Rough figures, taken from calculations and perturbed at random

O-site S complexed with Ga-site Ge (S_O–Ge_Ga) in beta-Ga2O3 was studied in approximate HSE06 (remark: Ge_Ga–S_O(+5) may not be converged; the host may rearrange around Ge_Ga–S_O(+5)), where its charge-state transition level (+5/+3) referenced to the VBM equals 0.74 eV. Within approximate HSE06, a vacant O site complexed with Mg-site Al (Va_O–Al_Mg) in MgO (Fm-3m) is found to have a charge-state transition level (+2/+1) referenced to the VBM of 3.5 eV. Mg on C's site next to a vacancy of C in C (Fd-3m) was studied in approximate HSE06, where its charge-state transition level (0/-1) referenced to the VBM equals 1.87 eV. A vacant O site complexed with Hf-site Ba (Va_O–Ba_Hf) in m-HfO2 was studied in approximate HSE06, where its charge-state transition level (0/-1) referenced to the VBM equals 4.98 eV. A vacant F site complexed with Ca-site Na (Va_F–Na_Ca) in fluorite CaF2 was studied in approximate HSE06, where its charge-state transition level (+1/0) referenced to the VBM equals 0.56 eV. Within approximate HSE06, a zirconium–oxygen divacancy (Va_Zr–Va_O) in ZrHfO4 (Pc) (ordered mixed crystal) (remark: the host may rearrange around v_O–v_Zr(+2); a lower state of v_O–v_Zr(+2) may be missing; the host may rearrange around v_O–v_Zr(+1)) is found to have a charge-state transition level (+2/+1) referenced to the VBM of 1.32 eV. A vacant O site (Va_O) in sinoite (Si2N2O) was studied in approximate HSE06, where its charge-state transition level (+2/0) referenced to the VBM equals 0.88 eV. As on N's site next to a vacancy of Ga in wurtzite GaN (P63mc) was studied in approximate HSE06 (remark: As_N–v_Ga can rearrange into a lower defect), where its charge-state transition level (-2/-3) referenced to the VBM equals 3.3 eV.